Estimates for ideal, clean interfaces

compound, method, remark, work of separation [J/m²]
film of W(110) on α-cristobalite-type SiO₂(001), surrogate r2SCAN+rVV10, this method failed a lab check: a work of adhesion's change between two substrates, 2.2
film of hexagonal Dy(10-10) on SiO₂(101) (P4₃2₁2), surrogate r2SCAN+rVV10, this method failed a lab check: work of separation, 3.1
Pm-3m YMg(100) on Cmmm Ta5B6(010), surrogate r2SCAN+rVV10, -, 3.6
film of α-Ti₂Se(110) on trigonal TiSe₂(0001), surrogate r2SCAN+rVV10, -, 2.3
P63/mmc AuSn(10-10) on P312 SrGeTeO6(11-20), surrogate r2SCAN+rVV10, this method failed a lab check: work of separation, 1.5
Fm-3m Yb(111) on Cmce CoGe2(111), surrogate r2SCAN+rVV10, -, 2.3
film of delafossite PtCoO₂(11-20) on tetragonal MgF₂(100), surrogate r2SCAN+rVV10, this method failed a lab check: work of separation, 1
P63/mmc Be(0001) on Pnma Ca2Si(100), surrogate r2SCAN+rVV10, this method failed a lab check: work of separation, 1.3